Estimated by a model fitted to DFT

When a nearest-neighbor Nb$_\text{Hf}$–Re$_\text{Hf}$ pair in monoclinic HfO$_{2}$ (P2$_{1}$/c) is calculated with ML-DFT-HSE06, the pair binding energy (Nb$_\text{Hf}$ (q = +1) + Re$_\text{Hf}$ (q = +2) → (Nb$_\text{Hf}$–Re$_\text{Hf}$) (q = +3), positive if bound) is -0.32 eV.
We ran ML-DFT-HSE06 on a nearest-neighbor Vac$_\text{Al}$–K$_\text{i}$ pair in AlN (remark: shallow levels aren't counted) and found that its (-/2-) level relative to the valence band maximum is 2.28 eV.
When a nearest-neighbor B$_\text{Zr}$–Na$_\text{i}$ pair in m-ZrO$_{2}$ is calculated with ML-DFT-HSE06 (remark: shallow levels aren't counted), the (2+/+) level relative to the valence band maximum is 0.49 eV.
When Sr on Ga's site next to interstitial O in β-Ga2O3 (C2/m) is calculated with ML-predicted DFT-HSE06, the pair binding energy (Fermi level at the host's own trapped hole's level, positive if bound) is 0.64 eV.